Slide 4: TbSbS2O [P4/nmm] at a glance
ML-estimated in-plane lattice constant: 3.941 angstroms
Among its properties, Cu1 Ge1 Tm1 (space group P4/nmm) has an ML-estimated a lattice parameter of 3.659 angstroms.
RT ML-estimated a-axis lattice constant of N6 Pb1 Sn8 (P31m): 7.0 Å
So the ML-estimated lattice constant a of Mg0.38Zn0.62Fe2O4 [Fd-3m] is 8.31 Å.